P-6m2 MoP(10-10) on Fm-3m ScSb(100) by ML-r2SCAN+rVV10 (remark: this method failed a lab check) -> work of separation per unit area 1.27 J/m²
AgScSe2 (10-10) [P-3m1] on a Sr4P2O (001) [I4/mmm] substrate by ML-r2SCAN+rVV10 with HSE06 band edges -> valence-band edge of AgScSe2 above that of Sr4P2O -0.12 eV
amorphous Sr62Mo38 oxide by ML-r2SCAN+rVV10 (remark: a learned potential made the glass) -> ΔEf -2.88 eV per atom
SnGe3S8 (space group R-3) by ML-HSE -> electronic part of the relative permittivity (εel) 6.41
amorphous B62N30Si8 at 2.648 g/cm³ by ML-r2SCAN+rVV10 (remark: a learned potential made the glass) -> ΔEf -0.40 eV per atom
Sn0.125Si0.875/Mg0.9375Zn0.0625Se interface (substrate: InP(110)) by ML-HSE06 + spin-orbit coupling (remark: this method failed a lab check) -> conduction-band edge of Zn0.0625Mg0.9375Se above that of Si0.875Sn0.125 0.72 eV
FeCo3O4 (space group Pm-3n) by ML-r²SCAN -> estimated Eg 0.13 eV
Pd2Si on InAlAs2(001) by ML-r²SCAN -> interface energy 0.92 J/m²
amorphous Zr83Cu14Al3 by ML-r²SCAN (remark: a learned potential made the glass) -> ΔEf 0.04 eV per atom
orthorhombic AgInS2, antisite In on the S sublattice by ML-r2SCAN with HSE06 band edges (remark: further charges may be stable) -> (1+/0) donor level above the valence band 1.38 eV
Pd2Ge (10-11) [P-62m] grown on MoO3 (100) [Pnma] by ML-r2SCAN+rVV10 (remark: this method failed a lab check) -> work of separation per unit area 0.83 J/m²
LaYTi2S6 (space group P2_1/m) by ML-r2SCAN+rVV10 -> estimated Eg 0.10 eV
SnSiS3 (space group P2_1/c), N dopant on a S site by ML-HSE (remark: further charges may be stable) -> (0/1-) acceptor level above the valence band 0.38 eV
Tl2WO4 (space group P-3m1), (02-21) surface by ML-r²SCAN -> ionization potential (IP) 5.98 eV
Hf2PdBi (space group Pmmm) by ML-r²SCAN -> free-carrier plasma frequency 4.26 eV
SrC2 (space group Immm), paired C-on-Sr and Sr-on-C antisites, charge: 0 by ML-r²SCAN -> site-exchange energy for two neighboring atoms 6.93 eV